{"compound": "Al0.75Ga0.25As0.4375P0.5625/Al0.3125Ga0.6875As0.25P0.75 on GaP(001)", "method": "ML-HSE06 with spin–orbit coupling", "remark": "this method failed a lab check", "VBM of Al0.75Ga0.25As0.4375P0.5625 relative to Al0.3125Ga0.6875As0.25P0.75 [eV]": -0.12}